# Neural-network predictions for real and hypothetical materials (not first-principles results)

[an ML model of a dielectric-dependent hybrid + spin-orbit coupling] junction between β-In₀.₂₅Ga₁.₇₅O₃ and β-Al₁.₅Ga₀.₅O₃, pseudomorphic on β-Ga₂O₃(010) (remark: this method failed a lab check): CBO (β-Al₁.₅Ga₀.₅O₃ − β-In₀.₂₅Ga₁.₇₅O₃) = 1.7 eV